Approximate values from a learned model:

## Rb2WGeN4 (P1)
ML-r²SCAN results
estimated bandgap: 2.59 eV

## Rh8Cu2Zn (C2/m)
ML-r²SCAN results
estimated bandgap: 0.00 eV

## Hf4Al2Ag2Te3O9 (Pnma)
ML-r²SCAN results
estimated bandgap: 1.43 eV

## MgCrRu2 (Fm-3m)
ML-optB86b-vdW results
estimated bandgap: 0.00 eV

## ErMg2ScO6 (P2/m)
ML-r2SCAN+U results
remark: 4f levels left out
estimated bandgap: 4.03 eV

## Pr2N (R-3m)
ML-r²SCAN results
remark: 4f levels left out
estimated bandgap: 0.00 eV

## Sr2Pt3Ge (R-3m)
ML-r²SCAN results
estimated bandgap: 0.00 eV

## Zr3Al3Cr6FeB25 (Cmm2)
ML-r²SCAN results
estimated bandgap: 0.00 eV